Task: estimate the ML model of a dielectric-dependent hybrid with spin–orbit coupling result for KTa0.25Nb0.75O3/BaHf0.5Sn0.5O3 on SrZr0.75Sn0.25O3(001) (remark: this method failed a lab check).
Answer: hole barrier from the first layer into the second 0.65 eV

Q: What does ML-r2SCAN+rVV10 with HSE06 band edges give for Sc(0001) on a rock salt-structured LiF(001) substrate?
A: The electron barrier is 4.19 eV.

Task: estimate the ML-r²SCAN result for magnesium silicon aluminum oxide glass (Si/(Mg+Si+Al) = 0.27, Al/(Mg+Si+Al) = 0.1) (remark: a learned potential made the glass).
Answer: formation energy -2.93 eV/atom

Task: estimate the ML-r2SCAN with HSE06 band edges result for Rh2Ge on Si(111), with segregated Sb (remark: this method failed a lab check).
Answer: electron barrier 0.52 eV

Task: estimate the ML model of the study of a defect (r2SCAN, against HSE06's band edges, with one trapped carrier's self-interaction removed) result for yttrium on the barium site in cubic barium nitridoborate in Pm$\bar{3}$m (remark: further charges may be stable).
Answer: defect's formation energy in mid-gap, under the growth that favours it 0.07 eV

Task: estimate the ML-r2SCAN+rVV10 result for tetragonal HgMnTe$_2$ in P$\bar{4}$m2 (temperature: 300).
Answer: mean lattice thermal conductivity with one isotope of each element at 300 K by the Boltzmann equation in r2SCAN 1.03 W/(m K)

Q: What does ML-r2SCAN+rVV10 give for a Zr$_3$Al$_3$C$_5$(0001)/CuAl$_2$(110) stack, lattice match 3 (remark: this method failed a lab check)?
A: The work of separation is 2.44 J/m².

Q: What does ML-r²SCAN give for the (001) surface of Ce3Th4O14 in C2/m (from the bulk band edges)?
A: The ionization potential is 6.14 eV.